Estimated by a model fitted to DFT

| Formula | Method | Remark | Work of separation [J m⁻²] |
|---|---|---|---|
| V(110) on LaScO3(010) (orthorhombic perovskite structure) | ML-predicted r2SCAN+rVV10 | this method failed a lab check: a work of adhesion's change between two substrates | 2.21 |
| cubic xenon(100)/cubic TiPtGe(110) interface | ML-predicted r2SCAN+rVV10 | - | 0.29 |
| P41212 TeO2(100) on P63/mmc SrAgP(10-10) | ML-predicted r2SCAN+rVV10 | - | 0.84 |
| Pnma Ir2Si(100) on I4/mmm SrGa4(101) | ML-predicted r2SCAN+rVV10 | - | 3.48 |
| Pm-3n V3Si(100) on P-3m1 Sm2O2S(0001) | ML-predicted r2SCAN+rVV10 | this method failed a lab check: work of separation | 2.16 |
| I4/mcm Zr2Si(101) on Fm-3m DyH2(110) | ML-predicted r2SCAN+rVV10 | - | 1.88 |
| P4/mbm Hf3Si2(110) on Pnma SrV2O6(001) | ML-predicted r2SCAN+rVV10 | this method failed a lab check: work of separation | 3.34 |
| monoclinic Ta₂Se₃(101̄)/rhombohedral sodium yttrium sulfide (0001) interface | ML-predicted r2SCAN+rVV10 | this method failed a lab check: work of separation | 0.3 |
| B2 VTc(111)/cubic yttrium dihydride (111) interface | ML-predicted r2SCAN+rVV10 | - | 2.4 |
| cubic CoGa(110)/hexagonal lanthanum bromide (112̄0) interface | ML-predicted r2SCAN+rVV10 | this method failed a lab check: work of separation | 0.32 |
| hexagonal praseodymium bromide (101̄0)/β-BaO₂H₂(001) interface | ML-predicted r2SCAN+rVV10 | - | 0.42 |
| tetragonal titanium aluminide (001)/bcc vanadium(110) interface | ML-predicted r2SCAN+rVV10 | - | 4.68 |
| B2 TiRe(100)/rock-salt cadmium oxide (100) interface | ML-predicted r2SCAN+rVV10 | this method failed a lab check: work of separation | 3.21 |
| fcc silver(110)/tetragonal lead titanate (210) interface | ML-predicted r2SCAN+rVV10 | this method failed a lab check: work of separation | 0.98 |
| film of nickel(001) on MgB-terminated aluminium diboride-type magnesium diboride (101̄4) | ML-predicted r2SCAN+rVV10 | this method has passed no lab check, and failed one on pairs that react | 3.67 |
| hexagonal Nb₂AlC(0001)/orthorhombic Ta₅B₆(010) interface | ML-predicted r2SCAN+rVV10 | - | 6.3 |
| cubic cobalt disilicide (111)/tetragonal ditantalum boride (101) interface | ML-predicted r2SCAN+rVV10 | - | 4.19 |
| WC-type molybdenum phosphide (0001)/orthorhombic yttrium monosilicide (111) interface | ML-predicted r2SCAN+rVV10 | - | 3.72 |
| titanium disilicide (010) [Cmcm]/rhombohedral boron(011̄2) interface | ML-predicted r2SCAN+rVV10 | this method failed a lab check: work of separation | 4.19 |
| CoAl(110) on Ti-ended Ti2SnC(0001) (211 MAX structure) | ML-predicted r2SCAN+rVV10 | this method has passed no lab check, and failed one on pairs that react | 4.66 |
| rhombohedral antimony(011̄5)/cubic ScPd₃(100) interface | ML-predicted r2SCAN+rVV10 | - | 2.28 |
| tetragonal indium bismuthide (001)/cubic lithium bromide (100) interface | ML-predicted r2SCAN+rVV10 | this method failed a lab check: work of separation | 0.21 |
| Pa-3 PdSb2(100) on C2/m Al2O3(100) | ML-predicted r2SCAN+rVV10 | this method failed a lab check: work of separation | 0.3 |
| film of niobium(110) on wurtzite-type beryllium oxide (112̄0) | ML-predicted r2SCAN+rVV10 | this method failed a lab check: a work of adhesion's change between two substrates | 1.32 |